Estimates, from a fitted model

Table. ML-estimated average atomic volume [Å³/atom].
Fe0.24V2.76As2 is 14.70
IRb$_3$S is 42.7
Ti$_{0.25}$Er$_{0.75}$ (space group P6$_3$/mmc) is 26.9
Br$_3$C$_8$CoCs$_4$N$_8$W (space group P2$_1$/c) is 23.1
La5Ga4Br4 is 27.5
Re0.95W0.05STe is 21.4
AgBaFSe (space group P4/nmm) is 22.2
CaFI is 25.0
BaDy2PtO5 is 14.04
Tb$_{0.96}$La$_{0.04}$Pt$_2$Si is 17.61
BaO$_5$PtY$_2$ is 13.92
Sc4Rh7As6 is 15.67
BCoLu is 13.75
YLi$_{0.85}$Na$_{0.15}$OSe (space group P4/nmm) is 17.37
C$_2$CaN$_2$Se$_2$ (space group C2/c) is 19.13
F$_6$N$_2$Rb$_8$Ti is 23.3
Ta$_4$Te$_8$Yb is 26.8
Na3Ga3FeSb3Cl24 is 28.2
Br$_4$PS$_{20}$Sc is 27.6
GeHoRu is 18.20
SnCl3 is 28.7
Sc2Sn2O7 is 11.59
AgC$_2$O$_8$P is 14.43
Na$_{0.5}$Zr$_{0.17}$Ti$_{0.83}$Bi$_{0.5}$O$_3$ is 12.20
PbC$_2$N$_6$H$_5$IO (space group P2$_1$/c) is 13.06
AsH$_5$InNO$_5$ is 10.13
Mn$_{0.8}$Zn$_{0.2}$S$_2$ (space group P4$_2$/mnm) is 18.64
NO$_8$PPb$_4$ is 16.35
Au$_2$BiFO$_4$ is 14.39
Br$_{15}$Cs$_4$Ge$_2$Sb is 36.2
Bi$_{0.43}$Y$_{0.57}$VO$_4$ is 13.51
Cl$_4$H$_{10}$HgN$_2$S is 13.51